# Machine-learning estimates for materials that may not exist (not simulated directly)

| Crystal | Space group | Method | Highest long-wavelength LO phonon frequency ω_LO [1/cm] |
|---|---|---|---|
| zinc calcium selenide (ZnCa₂Se₃) | #11 | ML-r²SCAN+rVV10 | 279 |
| FeAg₂SiSe₄ | #121 | ML-r2SCAN | 415 |
| Zr-Pt-Ga-Bi compound Zr₂Pt₂GaBi | #122 | ML-r2SCAN | 221 |
| Y₂Te₃ (diyttrium tritelluride) | #44 | ML-r²SCAN+rVV10 | 204 |
| Fe₆OF₁₁ | #8 | ML-r²SCAN+U | 657 |
| sodium silver iodide (Na₂AgI₃) | #148 | ML-r²SCAN+rVV10 | 168 |
| KHF₂ (potassium hydrogen fluoride) | #58 | ML-r2SCAN | 1836 |
| Ba7Ca4MgS12 | Cmmm | ML-r²SCAN+rVV10 | 312 |
| vanadium magnesium oxide (V₂MgO₄) | #88 | ML-r2SCAN | 714 |
| Cs₆Te₂Se | #71 | ML-r²SCAN+rVV10 | 131 |
| Ga₆Sr₃B₁₄Te₃Se₁₄ | #1 | ML-r²SCAN+rVV10 | 879 |
| Pr₂GeO₄CN₂ | #2 | ML-r2SCAN | 2069 |